Sc2Ag16W3O20 (I41/amd) by ML-r2SCAN -> electron band mass 0.73 m_0
NaTlB2Cl8 (P63/m) by ML-r²SCAN+rVV10 -> electron band mass 1.59 m_0
Rb2Li2CeO4 (C2/m) by ML-r2SCAN -> electron band mass 39 m_0
H2LaCeV4O12 (C2) by ML-r²SCAN+U -> electron band mass 6.5 m_0
K11Sr2Bi2P3 (Fmmm) by ML-r²SCAN+rVV10 -> electron band mass 0.197 m_0
ZnScInSe3 (Cmcm) by ML-r²SCAN+rVV10 -> electron band mass 0.84 m_0
Br1 Mg1 S2 Sb1 (C2/m) by ML-r²SCAN+rVV10 -> electron band mass 0.44 m_0
K2YHfZrN3O2 (R-3m) by ML-r2SCAN -> electron band mass 0.57 m_0
La2 O7 W2 (I4₁/a) by ML-r²SCAN+U -> electron band mass 2.20 m_0
NaYZn2F8 (C2/m) by ML-r2SCAN -> electron band mass 0.60 m_0
In1 Li1 O8 S2 (C2/m) by ML-r2SCAN -> electron band mass 0.72 m_0
Ag2CdSnTe3S (P1) by ML-r2SCAN -> electron band mass 0.103 m_0